Surrogate-model predictions

polar orthorhombic HfO2 [#29], Be_i-As_O pair / estimated DFT-HSE06 (remark: shallow levels aren't counted) / transition level above valence band (-1/-3) 5.61 eV
monoclinic ZrO2, N_i-Sc_Zr pair / ML-predicted DFT-HSE06 (remark: shallow levels aren't counted) / transition level above valence band (+1/0) 2.25 eV
sinoite (Si2N2O), Ta_Si-F_O pair / surrogate DFT-HSE06 (remark: shallow levels aren't counted) / transition level above valence band (-1/-2) 5.49 eV
hafnium zirconium oxide HfZrO4 [#7], La_Zr-Fe_Zr pair, long-range-ordered alloy / ML-DFT-HSE06 (remark: shallow levels aren't counted) / transition level above valence band (-1/-2) 1.47 eV
wurtzite GaN [P63mc], Nb on Ga's site next to interstitial Be / ML-DFT-HSE06 (remark: shallow levels aren't counted) / transition level above valence band (+3/+2) 1.41 eV
HfSiO4 [I41/amd], Mg on Si's site next to a vacancy of Si / ML-predicted DFT-HSE06 (remark: shallow levels aren't counted) / transition level above valence band (-2/-3) 3.03 eV
cuprite Cu2O, La_Cu-La_Cu pair / estimated DFT-HSE06 (remark: shallow levels aren't counted) / transition level above valence band (+1/0) 1.57 eV
monoclinic Ga2O3, Ni_i-Zn_Ga pair / ML-DFT-HSE06 (remark: shallow levels aren't counted) / transition level above valence band (+1/0) 3.02 eV
alpha-quartz SiO2 [P3221], N on O's site next to interstitial N / ML-predicted DFT-HSE06 (remark: shallow levels aren't counted) / transition level above valence band (+2/+1) 0.7 eV
zincblende SiGe [#216], S_Si-B_Si pair, long-range-ordered alloy / surrogate DFT-HSE06 (remark: shallow levels aren't counted) / transition level above valence band (+1/0) 0.68 eV
4H-SiC [P63mc], Cd on C's site next to interstitial N / ML-predicted DFT-HSE06 (remark: shallow levels aren't counted) / transition level above valence band (-1/-2) 2.9 eV
anatase TiO2 [I41/amd], Ga on Ti's site next to W on Ti's site / ML-DFT-HSE06 (remark: shallow levels aren't counted) / transition level above valence band (+3/+2) 0.46 eV
w-AlN, S_N-Ni_Al pair / estimated DFT-HSE06 (remark: shallow levels aren't counted) / transition level above valence band (-1/-2) 5.54 eV
indium gallium zinc oxide InGaZnO4 [#10], Y_Zn-K_Ga pair, long-range-ordered alloy / ML-estimated DFT-HSE06 (remark: shallow levels aren't counted) / transition level above valence band (+1/0) 0.89 eV
α-Al2O3, F_i-La_Al pair / surrogate DFT-HSE06 (remark: shallow levels aren't counted) / transition level above valence band (0/-1) 2.01 eV
CuAu-I ordered InGaAs2, Be_i-W_Ga pair, long-range-ordered alloy / ML-estimated DFT-HSE06 (remark: shallow levels aren't counted) / transition level above valence band (+2/+1) 0.35 eV
zinc-blende GaP [F-43m], Cl on P's site next to interstitial O / surrogate DFT-HSE06 (remark: shallow levels aren't counted) / transition level above valence band (+1/0) 1.46 eV
zincblende ZnS, Se_S-In_Zn pair / ML-predicted DFT-HSE06 (remark: shallow levels aren't counted) / transition level above valence band (+1/0) 3.14 eV
B1 MgO, K_i-Br_O pair / surrogate DFT-HSE06 (remark: shallow levels aren't counted) / transition level above valence band (+2/0) 5.89 eV
zircon (ZrSiO4), V_Si-C_O pair / ML-predicted DFT-HSE06 (remark: shallow levels aren't counted) / transition level above valence band (+6/+5) 0.1 eV
rutile SnO2, S_O-N_O pair / ML-estimated DFT-HSE06 (remark: shallow levels aren't counted) / transition level above valence band (+3/+2) 1.41 eV
zincblende CdTe, H_i-I_Te pair / ML-DFT-HSE06 (remark: shallow levels aren't counted) / transition level above valence band (+2/0) 0.89 eV
hexagonal La2O3, Mg_La-Li_La pair / ML-DFT-HSE06 (remark: shallow levels aren't counted) / transition level above valence band (-1/-3) 1.54 eV
diamond cubic Si [#227], Zn_Si-In_Si pair / ML-predicted DFT-HSE06 (remark: shallow levels aren't counted) / transition level above valence band (+1/0) 0.01 eV
zincblende ZnSe, V_Zn-Si_Zn pair / ML-predicted DFT-HSE06 (remark: shallow levels aren't counted) / transition level above valence band (+2/+1) 0.06 eV
boron nitride (BN) [F-43m], Sc-on-B substitution adjacent to a Cu-on-B substitution / ML-DFT-HSE06 (remark: shallow levels aren't counted) / transition level above valence band (0/-1) 1.53 eV
zinc-blende GaAs [F-43m], C on As's site next to Ti on Ga's site / estimated DFT-HSE06 (remark: shallow levels aren't counted) / transition level above valence band (0/-1) 0.98 eV
rutile GeO2 [P42/mnm], Be on Ge's site next to C on O's site / estimated DFT-HSE06 (remark: shallow levels aren't counted) / transition level above valence band (+2/0) 2.55 eV